Note: every value here is a machine-learned estimate of the named method's result; none was calculated or measured. Some random noise has been added.

With surrogate HSE06, the defect binding energy (pair and separate parts all uncharged, positive means bound) for Cl substituting for O next to one Cr atom in an interstitial position in rutile TiO2 is about -0.58 eV.
Surrogate HSE06 predicts the neutral-pair binding energy (positive when the pair is more stable than its separate neutral parts) for a complex of P occupying one In site and a single vanadium interstitial at nearest-neighbour separation in InGaZnO4 to be about 2.3 eV.
For the neutral complex binding energy for the Ti interstitial with interstitial S as its nearest neighbour in germanium, the surrogate HSE06 value is about 1.0 eV.
The surrogate r2SCAN value of the relaxed separation energy per unit area for Sn(100) bonded to calcium hexaboride-type YB6(111) with S at a coverage of 0.42 ML in between (remark: not checked against measurements) is 0.0 J/m2.
